At the ML-hybrid DFT (HSE06) level, the (111) face of ruthenium(IV) sulfide (RuS2) (space group Pa-3, #205) (from the bulk band edges) shows a valence band maximum below the vacuum level of 7.0 eV.
According to ML-hybrid DFT (HSE06), the (201) surface of HfGeF8 (space group Cmmm) (from the bulk band edges) has a valence band maximum below the vacuum level of 12.1 eV.